Neural-network predictions for materials that may not exist (not calculations):

Calculations on hexagonal ScIn4Ge [P6/mmm] with ML-r²SCAN yield a solar absorptance of an opaque sample of 22.4 %.
With ML-r²SCAN, we obtain for tetragonal La2CoPd3Si4 [P-4m2] a solar absorptance of an opaque sample of 45.3 %.
With ML-r²SCAN, we obtain for Co7Ni6Ge7MoRh15 [P1] a solar absorptance of an opaque sample of 37.2 %.
Calculations on tetragonal Ti8PtAg3 [P4/mmm] with ML-r²SCAN yield a solar absorptance of an opaque sample of 39.8 %.